Machine-learning estimates, not calculations

estimated r2SCAN+rVV10 gives Li(110) bonded to RuB2(110) (remark: this method has passed no lab check, and failed one on pairs that react) a work of separation of 2.72 J/m².